Machine-learning estimates, not calculations

## quartz-type GeO2, Fe on Ge's site next to interstitial O
ML-estimated HSE06 results
binding energy (positive if they attract) (Fe_Ge(-1) + O_i(-2) → Fe_Ge–O_i(-3)): -1.09 eV

## monoclinic ZrO2, interstitial K immediately neighbouring Y occupying one Zr site
estimated HSE06 results
binding energy of the pair in charge state +1: 0.2 eV

## AlN (P63mc), Ta migration by the vacancy mechanism, wurtzite, on Al's site, paired with a vacancy of Al, charge -1
ML-r2SCAN results
migration barrier: 2.93 eV

## 4H-SiC, Cl_C substitution next to a sulfur atom occupying a carbon site
ML-predicted HSE06 results
remark: shallow levels aren't counted
transition level above valence band (+5/+4): 1.02 eV

## cuprite Cu2O, one Y atom in place of a host Cu atom immediately neighbouring the Mn-on-Cu substitution
estimated HSE06 results
remark: shallow levels aren't counted
transition level above valence band (+2/+1): 1.15 eV

## alpha-Ge, Cl_i defect and Te substituting for Ge on neighbouring sites
ML-estimated HSE06 results
remark: shallow levels aren't counted
+2/+1 transition level relative to the CBM (downward): 0.65 eV

## corundum (Al2O3), nearest-neighbor pair of interstitial Li and a C atom occupying an Al site
ML-predicted HSE06 results
remark: shallow levels aren't counted
0/-2 transition level relative to the CBM (downward): 2.58 eV

## diamond (C), nearest-neighbour configuration of substitutional Si on the C site and one Sn atom in place of a host C atom
surrogate HSE06 results
remark: shallow levels aren't counted
+2/+1 level relative to the VBM: 0.2 eV

## monoclinic HfO2 (P21/c), vacant Hf site beside N on the O site
ML-predicted HSE06 results
remark: shallow levels aren't counted
+3/+1 level below the conduction band minimum: 3.76 eV

## HfZrO4 (Pc), W atom occupying a Hf site beside a Na atom occupying a Zr site, an ordered alloy
surrogate HSE06 results
binding energy (positive if they attract) (Na_Zr(-3) + W_Hf(-1) → Na_Zr–W_Hf(-4)): -0.25 eV

## zinc-blende CdTe, diffusing Pt interstitials in the +2 charge state
ML-estimated r2SCAN results
migration energy: 0.81 eV

## HfSiO4 (I41/amd), yttrium substituting for hafnium beside a sulfur atom occupying an oxygen site
ML-estimated HSE06 results
binding energy (attraction positive) for S_O(0) + Y_Hf(-1) → S_O–Y_Hf(-1): 0.05 eV